Estimates, from a fitted model

For each compound: ML-estimated elastic modulus [GPa]; ML-estimated volume per atom [Å³]; ML-estimated Debye characteristic temperature [kelvin]; ML-estimated compression modulus [GPa]; ML-estimated melting point [kelvin]
TaSi0.245C0.735 = 370, 12.25, 450, 280, 2942
Ti0.46V0.54C = 485, 9.70, 913, 260, 2952
Ti3Si0.8Ge0.2C2 = 329, 12.04, 765, 180, 2483
V3Hg2N = 196, 13.95, 322, 160, 1469
CaEr2Ge2 = 114, 24.3, 298, 70, 1963
La1.04Ho1.96NbO7 = 186, 13.73, 430, 130, 2294
V2Zn2S7 [C2/m] = 56, 19.80, 280, 42, 1143
Rb3CdAs3H5 [Pbca] = 22.7, 22.8, 178, 15, 621
SmMn6Si6 = 280, 13.25, 622, 160, 1630
Cr3Pd = 200, 13.00, 397, 190, 1650
TeSnFe2 = 76, 19.11, 218, 57, 1140
Os3C12Cl2O12 = 21.7, 17.95, 216, 15, 717
Ti6AlPC4 = 323, 12.02, 748, 180, 2592
Mn5O = 183, 12.49, 431, 120, 1557
Cu2Ga0.18Ge0.82Se3 = 58, 21.7, 245, 51, 1011
SnP2S7 = 27.8, 24.5, 216, 16, 774
Ag2S0.97Se0.03 = 28.5, 19.09, 149, 61, 1046
EuMn2Si2 [I4/mmm] = 148, 17.86, 388, 74, 1597
Ca2O = 42.1, 24.9, 337, 41, 1619
ZrTaS = 209, 17.88, 338, 150, 2321
TaVMo = 185, 15.86, 326, 230, 2438
Ti0.75Zr0.25C0.91 [Fm-3m] = 428, 11.34, 837, 230, 3286